Surrogate-model predictions

{"formula": "La2Sn2O7(100) [Fd-3m] covered by CaMoO4(001) [I4_1/a]", "xc": "surrogate r2SCAN+rVV10", "work of interfacial separation [J m-2]": 0.8}
{"formula": "Nb3Pt(111) [Pm-3n] covered by Pm(0001) [P6_3/mmc]", "xc": "surrogate r2SCAN+rVV10", "work of interfacial separation [J m-2]": 3.5}
{"formula": "F-43m LiAlGe(110) on P63mc InN(11-20)", "xc": "surrogate r2SCAN+rVV10", "work of interfacial separation [J m-2]": 1.6}
{"formula": "Ga2AsP(100) [P-4m2] [zincblende (110)] covered by SrF2(110) [Fm-3m]", "xc": "surrogate r2SCAN+rVV10", "work of interfacial separation [J m-2]": 0.8}
{"formula": "TaSi2(0001) [P6_422] covered by V2AlC(0001) [P6_3/mmc]", "xc": "surrogate r2SCAN+rVV10", "work of interfacial separation [J m-2]": 6}
{"formula": "ErSb(100) [Fm-3m] covered by NiSi(111) [Pnma]", "xc": "surrogate r2SCAN+rVV10", "work of interfacial separation [J m-2]": 2}
{"formula": "Pb(111) [Fm-3m] covered by BaPd(111) [Cmcm]", "xc": "surrogate r2SCAN+rVV10", "work of interfacial separation [J m-2]": 1.2}
{"formula": "V8N(110) [P4_2/mnm] covered by Ti5Te4(110) [I4/m]", "xc": "surrogate r2SCAN+rVV10", "work of interfacial separation [J m-2]": 2.4}
{"formula": "W5Si3(110) [I4/mcm] covered by Os(0001) [P6_3/mmc]", "xc": "surrogate r2SCAN+rVV10", "work of interfacial separation [J m-2]": 6}
{"formula": "Sc(0001) in contact with Sr-terminated cubic perovskite-structured SrMoO3(001)", "xc": "surrogate r2SCAN+rVV10", "remark": "this method has passed no lab check, and failed one on pairs that react", "work of separation (WoS) [J m-2]": 1.9}
{"formula": "SrCO3(001) [Pnma] covered by Cr2O3(0001) [R-3c]", "xc": "surrogate r2SCAN+rVV10", "work of interfacial separation [J m-2]": 1}
{"formula": "Cs2PtCl6(111) [Fm-3m] covered by Pt(111) [Fm-3m]", "xc": "surrogate r2SCAN+rVV10", "remark": "this method failed a lab check: work of separation", "work of interfacial separation [J m-2]": 0.6}
{"formula": "LaTaO4(001) [P2_1/c] covered by Sr2Ru3O10(10-1) [C2/m]", "xc": "surrogate r2SCAN+rVV10", "remark": "this method failed a lab check: work of separation", "work of interfacial separation [J m-2]": 1.4}
{"formula": "ZrS3(001) [P2_1/m] covered by Cu2O(110) [Pn-3m]", "xc": "surrogate r2SCAN+rVV10", "work of interfacial separation [J m-2]": 0.9}
{"formula": "P21/c Pb2O3(10-1) on P63/mmc MoS2(0001)", "xc": "surrogate r2SCAN+rVV10", "work of interfacial separation [J m-2]": 0.4}
{"formula": "Pnma P2O5(100) on Fd-3m ZnCr2O4(110)", "xc": "surrogate r2SCAN+rVV10", "work of interfacial separation [J m-2]": 0.9}
{"formula": "Ibam Ba2ZnAs2(010) on I41/amd YVO4(100)", "xc": "surrogate r2SCAN+rVV10", "work of interfacial separation [J m-2]": 0.7}
{"formula": "AlN(10-10) [P6_3mc] covered by SrSn(010) [Cmcm]", "xc": "surrogate r2SCAN+rVV10", "remark": "this method failed a lab check: work of separation", "work of interfacial separation [J m-2]": 1.5}
{"formula": "Mo3B2(201) [P4/mbm] covered by Li(100) [Im-3m]", "xc": "surrogate r2SCAN+rVV10", "work of interfacial separation [J m-2]": 2.4}
{"formula": "Ag(111) [Fm-3m] covered by TiGe2(010) [Fddd]", "xc": "surrogate r2SCAN+rVV10", "work of interfacial separation [J m-2]": 2}
{"formula": "BaMoO4(101) [I4_1/a] covered by Ir(111) [Fm-3m]", "xc": "surrogate r2SCAN+rVV10", "remark": "this method failed a lab check: work of separation", "work of interfacial separation [J m-2]": 0.8}
{"formula": "Bi(0001) [R-3m] covered by CrB4(001) [Pnnm]", "xc": "surrogate r2SCAN+rVV10", "work of interfacial separation [J m-2]": 1.3}
{"formula": "P4132 Mo3Al2C(100) on Pn-3m SiC2N4(100)", "xc": "surrogate r2SCAN+rVV10", "remark": "this method failed a lab check: work of separation", "work of interfacial separation [J m-2]": 2.1}
{"formula": "In2Ge2O7(110) [C2/m] covered by YCu5(11-21) [P6/mmm]", "xc": "surrogate r2SCAN+rVV10", "remark": "this method failed a lab check: work of separation", "work of interfacial separation [J m-2]": 2.1}